Estimated by a model fitted to DFT

bulk 2H-WS2, Mg at a W site beside Ba substituting for W
functional: estimated HSE06
remark: shallow levels aren't counted
ε(-2/-3) above the valence band maximum: 1.38 eV

α-quartz SiO2, Li at a site normally held by Si and a single Ca atom replacing Si side by side
functional: ML-predicted HSE06
energy lowering upon pairing, Ca_Si(0) + Li_Si(+1) → Ca_Si–Li_Si(+1): 4.09 eV

Sc2O3 (Ia-3), antimony migration by the interstitial mechanism, bixbyite, charge +1
functional: surrogate HSE06
rate-limiting migration barrier: 1.39 eV

germanium, Si substituting for Ge beside Ag replacing a Ge atom
functional: ML-HSE06
binding energy (positive if they attract) (Fermi level at the valence band's top): 0.03 eV